Surrogate-model predictions

surrogate HSE06 run on 4H-silicon carbide, complex formed by vanadium incorporated on the silicon sublattice and bismuth incorporated on the silicon sublattice finished: binding energy of the complex (positive means attraction) for Bi_Si^+ + vanadium_Si^- ⇌ (Bi_Si–vanadium_Si)^0 = 0.66 eV
ML-estimated HSE06 run on α-Al2O3, Cu(Al) diffusing via V(Al) carrying total charge -4 finished: activation energy for migration = 2.23 eV
estimated HSE06 run on monoclinic HfO2, Cd_Hf-P_O complex (remark: shallow levels aren't counted) finished: transition level above valence band (+5/+3) = 1.07 eV